Crystal & Symmetry & Case & Theory & Remark & Result \\
\hline
amorphous Hf47Nb24Zr22Al7 oxide & - & - & ML-r2SCAN with HSE06's shift & a learned potential made the glass; this method failed a lab check & estimated optical gap E_opt from Tauc extrapolation 4.41 eV \\
Hf3Mg4Sn6Se2S20 & P-42c & - & ML-r2SCAN+rVV10 & without LO-TO splitting & ω_max(Γ) 376 cm^-1 \\
a-Si13.8Al11.4Na8.3Zr5.9O60.6 & - & - & ML-r2SCAN with HSE06's shift & a learned potential made the glass; this method failed a lab check & estimated optical gap E_opt from Tauc extrapolation 5.85 eV \\
amorphous CoFeNbB alloy (atomic ratio Co:Fe:Nb:B = 39:28:17:16) & - & - & ML-r2SCAN & a learned potential made the glass & density 8.14 g/cm^3 \\
CuZn on top of BAs (110) & - & - & ML-r2SCAN with HSE06 band edges & this method failed a lab check & n-type Schottky barrier height 1.55 eV \\
YCu2 on AlSb(110) & - & - & ML-r2SCAN with HSE06 band edges & this method failed a lab check & n-type Schottky barrier height 0.72 eV \\
BaSr7Ta4Co4O24 & Fm-3m & - & ML-HSEsol & - & estimated band gap 4.00 eV \\
monoclinic Bi4S5 & P21/m & - & ML-r2SCAN+rVV10 & - & E_form -0.33 eV atom⁻¹ \\
orthorhombic K4CdSb2 & C2221 & (010) surface, from the bulk band edges & ML-r2SCAN+rVV10 & - & VBM depth below vacuum 2.56 eV \\
Sb impurity in Au at T = 550 K & - & - & ML-r2SCAN & - & GB segregation free energy -0.36 eV \\
orthorhombic Sr2Ag6In & Cmcm & (110) surface & ML-r2SCAN & - & surface energy σ 0.73 J m-2 \\
orthorhombic Ga5Sb3Se3 & Pmm2 & - & ML-HSE06, on the structure from r2SCAN+rVV10 & - & ε_∞ (HSE06) 9.7 \\
TaN (10-10) [P-6m2] contact on TlI (111) [Cmcm] & - & - & ML-r2SCAN+rVV10 with HSE06 band edges & this method failed a lab check & n-type Schottky barrier height 1.89 eV \\
triclinic Mn21O40 & P1 & - & ML-r2SCAN+U & - & valence-band hole effective mass 18.1 m0 \\
a-Al21.2Ba12.4Ta6.4O60.1 & - & - & ML-r2SCAN with HSE06's shift & a learned potential made the glass; this method failed a lab check & estimated optical gap E_opt from Tauc extrapolation 5.42 eV \\
In0.6875Al0.3125As0.1875P0.8125/In0.3125Al0.6875As0.625Sb0.375 heterojunction, strained to InP (001) & - & - & ML-HSE06 with spin–orbit coupling & this method failed a lab check & valence-band edge of the first layer above that of the second layer -0.59 eV \\